Predictions of a model fitted to DFT:

compound; functional; remark; electron barrier [eV]
interface between Ti2N and GaN(10-10); ML-r2SCAN with HSE06 band edges; this method failed a lab check; 0.77